Estimates from a network trained on simulations for real and hypothetical materials

When FeRh₆Li₃(110) (Cm) is calculated with ML-r²SCAN, the surface energy is 1.80 J/m2.
We ran ML-r²SCAN on Be₂GeAs₂(310) (Cmc2₁) and found that its surface energy is 0.72 J/m2.
When the (120) surface of Ba6Pd2P (Pnnm) is calculated with ML-r²SCAN, the surface energy is 0.35 J/m2.
When Li₂CdSiO₄(101) (Pmn2₁) is calculated with ML-r²SCAN, the surface energy is 0.80 J/m2.
When the (112) surface of CaPdCd2 (Cmcm) is calculated with ML-r²SCAN, the surface energy is 0.82 J/m2.
We ran ML-r²SCAN on the (31-3) surface of SrSmGaSiO6 (Cm) and found that its surface energy is 1.30 J/m2.
When the (001) surface of Cd2MnNpO6 (R-3) is calculated with ML-r2SCAN+U+rVV10, the surface energy is 1.09 J/m2.
We ran ML-r2SCAN+rVV10 on Ra₃HfTi₂Sb₂As₄(111) (I4/mcm) and found that its surface energy is 0.81 J/m2.
When Mg₃SiO(100) (Pm3̄m) is calculated with ML-r2SCAN+rVV10, the surface energy is 1.14 J/m2.
When Ba₃SrHf₄Sn₄S₂₀(100) (P1) is calculated with ML-r²SCAN, the surface energy is 0.40 J/m2.
When Dy₃₁BO₄₈(011̄5) (R3) is calculated with ML-r²SCAN, the surface energy is 1.24 J/m2.
We ran ML-r²SCAN on the (100) surface of Dy3PbC (Pm-3m) and found that its surface energy is 1.04 J/m2.